Estimates, from a fitted model

For each compound: ML-estimated T_m [K]; ML-estimated Debye temperature [K]
RbSb3F12 620, 210
PrRb3Br6 970, 130
CdBaSiS4 1400, 240
Hf7SnS16 1600, 230
PtCoSb 1300, 250
CdNa 560, 170
Ta3YBr18 610, 120
ZrC0.8O0.2 3500, 650
Co2Rb3I5 790, 120
Al2CaCl8 510, 200
Ag9SbTe6 930, 140
K3LaBr6 900, 150
SrBr2O6 780, 260
Al5Dy 1400, 410
LiGa5Se8 1200, 240
TeBr4 450, 110